Sr2TbBiO6 (C2/m, no. 12), niobium substituting for bismuth by an ML model of the study of a defect (r²SCAN, against HSE06's band edges) (remark: further charges may be stable) → defect's formation energy in mid-gap, under the growth that favours it 0.45 eV
mercury selenide (P3221, no. 154), fluorine substituting for selenium by an ML model of the study of a defect (r²SCAN+rVV10, against HSE06's band edges) (remark: further charges may be stable) → defect's formation energy in mid-gap, under the growth that favours it 0.76 eV
RbBa2P5O15 (Pc, no. 7), vacancy on the rubidium sublattice, growth conditions giving the lowest defect formation energy by ML-r²SCAN with HSE06 band edges (remark: further charges may be stable) → formation energy with Fermi level in mid gap -0.57 eV
RbHfF5 (Cmce, no. 64), silicon substituting for hafnium, growth conditions giving the lowest defect formation energy by ML-r²SCAN with HSE06 band edges (remark: further charges may be stable) → formation energy with Fermi level in mid gap 1.79 eV
Y2Sc2C3 (I213, no. 199), beryllium substituting for carbon, growth conditions giving the lowest defect formation energy by ML-r²SCAN with HSE06 band edges (remark: further charges may be stable) → formation energy with Fermi level in mid gap 1.81 eV
BAlP2 (R3m), P vacancy, in the growth that favours it most by ML-r²SCAN+rVV10 with HSE06 band edges (remark: further charges may be stable) → formation energy with Fermi level in mid gap 3.20 eV
ordered InSb0.25P0.75 (P-43m, no. 215), vacancy on the antimony sublattice, growth conditions giving the lowest defect formation energy by ML-r²SCAN+rVV10 with HSE06 band edges (remark: further charges may be stable) → formation energy with Fermi level in mid gap 1.79 eV
CNSF5 (Pbam, no. 55), vacancy on the carbon sublattice, growth conditions giving the lowest defect formation energy by ML-r²SCAN with HSE06 band edges (remark: further charges may be stable) → formation energy with Fermi level in mid gap 2.08 eV
columbite-type zinc metavanadate, hydrogen interstitial, growth conditions giving the lowest defect formation energy by ML-r²SCAN with HSE06 band edges (remark: further charges may be stable) → formation energy with Fermi level in mid gap -0.37 eV
LiTaO2 (P63/mmc), F on O's site, in the growth that favours it most by ML-r²SCAN with HSE06 band edges (remark: further charges may be stable) → formation energy with Fermi level in mid gap 2.55 eV
Bi4S4 (P21/c, no. 14), oxygen interstitial by an ML model of the study of a defect (r²SCAN+rVV10, against HSE06's band edges) (remark: further charges may be stable) → defect's formation energy in mid-gap, under the growth that favours it 0.99 eV
pirquitasite (silver zinc tin sulfide) (I-4, no. 82), vacancy on the tin sublattice, growth conditions giving the lowest defect formation energy by ML-r²SCAN+rVV10 with HSE06 band edges (remark: further charges may be stable) → formation energy with Fermi level in mid gap 2.61 eV
Cu2HgSiTe3Se (Cm, no. 8), magnesium substituting for copper, growth conditions giving the lowest defect formation energy by ML-r²SCAN+rVV10 with HSE06 band edges (remark: further charges may be stable) → formation energy with Fermi level in mid gap 0.91 eV
MgZn2S3 (Cc), Zn on Mg's site, in the growth that favours it most by ML-r²SCAN with HSE06 band edges (remark: further charges may be stable) → formation energy with Fermi level in mid gap -0.06 eV
calcium gallate (P21/c, no. 14), zinc substituting for gallium by an ML model of the study of a defect (r²SCAN, against HSE06's band edges, with one trapped carrier's self-interaction removed) (remark: further charges may be stable) → defect's formation energy in mid-gap, under the growth that favours it 1.30 eV
CsKGeSe3 (C2/m), Ge vacancy, in the growth that favours it most by ML-r²SCAN+rVV10 with HSE06 band edges (remark: further charges may be stable) → formation energy with Fermi level in mid gap 1.05 eV